Estimates for ideal, clean interfaces

With ML-predicted r²SCAN+rVV10, we obtain for cubic HfW₂(100) on a CsCl-type HoRh(100) substrate a work of separation of 5.07 J m⁻². Calculations on AgMg(110) on MgAl2O4(001) (spinel structure) with ML-predicted r²SCAN+rVV10 (remark: this method failed a lab check: a work of adhesion's change between two substrates) yield a work of separation of 0.53 J m⁻². With ML-predicted r²SCAN+rVV10, we obtain for Cu(001) on Ru-ended RuSi(111) (caesium chloride structure) (remark: this method has passed no lab check, and failed one on pairs that react) a work of separation of 3.19 J m⁻². Calculations on cubic Ca₃SnO(100) on a tetragonal Zr₃GeO₈(001) substrate with ML-predicted r²SCAN+rVV10 yield a work of separation of 1.59 J m⁻². With ML-predicted r²SCAN+rVV10, we obtain for α-Al(100) on a NaCl-type PaN(100) substrate a work of separation of 1.96 J m⁻². Calculations on hexagonal TaSi₂(0001) on an A15 Nb₃Te(111) substrate with ML-predicted r²SCAN+rVV10 yield a work of separation of 3.88 J m⁻². Calculations on cubic ScB₁₂(100) on an orthorhombic Sr₃GeO(010) substrate with ML-predicted r²SCAN+rVV10 (remark: this method failed a lab check: work of separation) yield a work of separation of 1.99 J m⁻². With ML-predicted r²SCAN+rVV10, we obtain for Pm-3m MgPd(110) on Fm-3m Ni(100) a work of separation of 3.32 J m⁻². Calculations on MoSi2-type OsAl₂(101) on a rutile-type CoF₂(100) substrate with ML-predicted r²SCAN+rVV10 yield a work of separation of 2.16 J m⁻². Calculations on Pm-3m ScPt3(111) on P21/m MoTe2(001) with ML-predicted r²SCAN+rVV10 yield a work of separation of 1.38 J m⁻². With ML-predicted r²SCAN+rVV10, we obtain for full-Heusler Co₂FeAl(111) on an orthorhombic Pb₃O₄(110) substrate (remark: this method failed a lab check: work of separation) a work of separation of 2.18 J m⁻². Calculations on tetragonal CoGa₃(001) on a matlockite-type NdOCl(001) substrate with ML-predicted r²SCAN+rVV10 (remark: this method failed a lab check: work of separation) yield a work of separation of 0.45 J m⁻². Calculations on α-Ta(110) on a SnSe(010) [Cmcm] substrate with ML-predicted r²SCAN+rVV10 (remark: this method failed a lab check: work of separation) yield a work of separation of 2.82 J m⁻². With ML-predicted r²SCAN+rVV10, we obtain for MoN(101̄0) with a Mo(110) overlayer (remark: this method has passed no lab check, and failed one on pairs that react) a work of separation of 4 J m⁻². With ML-predicted r²SCAN+rVV10, we obtain for tetragonal Nb₅Te₄(100) on a cubic ZrRu(100) substrate a work of separation of 2.2 J m⁻². With ML-predicted r²SCAN+rVV10, we obtain for 1:2 ordered perovskite Ba₃MgNb₂O₉(0001) on a hexagonal Al₅C₃N(0001) substrate a work of separation of 1.21 J m⁻². With ML-predicted r²SCAN+rVV10, we obtain for Cmcm ZrGe2(021) on Pnma NiGe(101) a work of separation of 2.33 J m⁻². Calculations on R-3c PrAlO3(01-12) on Pnna GeAsSe(001) with ML-predicted r²SCAN+rVV10 yield a work of separation of 0.54 J m⁻². Calculations on trigonal CaMg₂As₂(101̄1) on a SnSe(010) [Cmcm] substrate with ML-predicted r²SCAN+rVV10 yield a work of separation of 0.55 J m⁻². Calculations on P4/mmm CoPt(100) on Pnma Bi2S3(100) with ML-predicted r²SCAN+rVV10 (remark: this method failed a lab check: work of separation) yield a work of separation of 1.8 J m⁻². Calculations on cubic ScSb(100) on a C11b TaNi₂(001) substrate with ML-predicted r²SCAN+rVV10 yield a work of separation of 2.58 J m⁻². With ML-predicted r²SCAN+rVV10, we obtain for hexagonal LiO(112̄0) on a spinel MgSc₂S₄(110) substrate a work of separation of 1.17 J m⁻². With ML-predicted r²SCAN+rVV10, we obtain for tetragonal MoO₂(100) on a tetragonal LaCuOS(001) substrate (remark: this method failed a lab check: work of separation) a work of separation of 0.81 J m⁻². With ML-predicted r²SCAN+rVV10, we obtain for α-SrTa₂O₆(100) on a monoclinic Cu₂GeSe₃(010) substrate a work of separation of 0.9 J m⁻².